Surrogate-model predictions

Compound, Functional, Remark, Result
interface between Ir (111) and TaN-terminated TaN (10−11) (tungsten carbide structure), ML-r2SCAN+rVV10, "this method has passed no lab check, and failed one on pairs that react", work of interfacial separation per unit area 3.83 J m⁻²
TiSe₂ (0001)/LaSe (100) interface, ML-r2SCAN+rVV10, -, interface separation energy 1.56 J m⁻²
interface between Ir (111) and TiO₂ (100) (rutile structure), ML-r2SCAN+rVV10, this method failed a lab check: a work of adhesion's change between two substrates, work of interfacial separation per unit area 0.98 J m⁻²
Fddd BaAu2P4(001) on P31c Si3N4(10-10), ML-r2SCAN+rVV10, -, interface separation energy 1.93 J m⁻²
ZnSnO₃ (11-20)/LiBr (110) interface, ML-r2SCAN+rVV10, -, interface separation energy 0.92 J m⁻²
LiI (110)/Ag₃PO₄ (110) interface, ML-r2SCAN+rVV10, -, interface separation energy 0.72 J m⁻²
SrMg (110)/Cu₂O (110) interface, ML-r2SCAN+rVV10, this method failed a lab check: work of separation, interface separation energy 2.58 J m⁻²
I4/mcm Zr2Si(101) on P63/mmc Re(10-11), ML-r2SCAN+rVV10, -, interface separation energy 5.18 J m⁻²
Cmcm Pd3S(111) on P-6m2 LiPd(0001), ML-r2SCAN+rVV10, -, interface separation energy 2.69 J m⁻²
RbLuS₂ (0001)/rhombohedral InSe (0001) interface, ML-r2SCAN+rVV10, -, interface separation energy 0.23 J m⁻²
P42/mnm MoO2(100) on P21/m TaSe3(001), ML-r2SCAN+rVV10, -, interface separation energy 0.29 J m⁻²
Sc₃InN (100)/Nb₃Si (100) interface, ML-r2SCAN+rVV10, -, interface separation energy 2.94 J m⁻²
NaErS₂ (10-14)/Cu₃NbSe₄ (110) interface, ML-r2SCAN+rVV10, -, interface separation energy 0.69 J m⁻²
ZrB₂ (10-11)/TmTl (111) interface, ML-r2SCAN+rVV10, -, interface separation energy 2.52 J m⁻²
Cr₃C₂ (001)/hexagonal Co (0001) interface, ML-r2SCAN+rVV10, -, interface separation energy 4.87 J m⁻²
Mn₅Ge₃ (10-10)/cubic HfO₂ (110) interface, ML-r2SCAN+rVV10, this method failed a lab check: work of separation, interface separation energy 1.5 J m⁻²
tetragonal YSi₂ (001)/Zr₅Al₃C (10-10) interface, ML-r2SCAN+rVV10, -, interface separation energy 3.05 J m⁻²
P42/mnm Ti2N(110) on P63/mmc Be(10-10), ML-r2SCAN+rVV10, -, interface separation energy 4.37 J m⁻²
I41md TaAs(103) on P4/mmm MnPd(110), ML-r2SCAN+rVV10, -, interface separation energy 2.66 J m⁻²
IrSi (101)/BaHBr (001) interface, ML-r2SCAN+rVV10, this method failed a lab check: work of separation, interface separation energy 0.39 J m⁻²
A15 W (100)/cubic C (100) interface, ML-r2SCAN+rVV10, this method failed a lab check: work of separation, interface separation energy 4.69 J m⁻²
R-3c Ba3W2O9(01-12) on F-43m TiNiSn(110), ML-r2SCAN+rVV10, -, interface separation energy 1.23 J m⁻²
Pd(001) on CaTiO3(100) (orthorhombic perovskite structure), ML-r2SCAN+rVV10, this method failed a lab check: a work of adhesion's change between two substrates, work of interfacial separation per unit area 1.09 J m⁻²
interface between Cd (0001) and YB-terminated YB₂ (11−21) (aluminium diboride type), ML-r2SCAN+rVV10, "this method has passed no lab check, and failed one on pairs that react", work of interfacial separation per unit area 1.48 J m⁻²
cubic ZnS (110)/BaAu₂P₄ (001) interface, ML-r2SCAN+rVV10, -, interface separation energy 0.76 J m⁻²
Ta₂N (11-2-1)/ThRh₃ (100) interface, ML-r2SCAN+rVV10, -, interface separation energy 5.18 J m⁻²
Nb (100)/InSb (100) interface, ML-r2SCAN+rVV10, this method failed a lab check: work of separation, interface separation energy 2.78 J m⁻²
NdMg₂ (111)/cubic C (111) interface, ML-r2SCAN+rVV10, this method failed a lab check: work of separation, interface separation energy 3.91 J m⁻²
Cu₂SiSe₃ (010)/Gd₃NbO₇ (100) interface, ML-r2SCAN+rVV10, -, interface separation energy 1.3 J m⁻²
WC (10-10)/BaSrTi₂O₆ (110) [perovskite (100)] interface, ML-r2SCAN+rVV10, this method failed a lab check: work of separation, interface separation energy 1.24 J m⁻²
Fm-3m Ni(100) on I4/mcm TiSb2(110), ML-r2SCAN+rVV10, -, interface separation energy 3.35 J m⁻²
TiSi₂ (111) (Fddd)/Si (100) interface, ML-r2SCAN+rVV10, this method failed a lab check: work of separation, interface separation energy 2.02 J m⁻²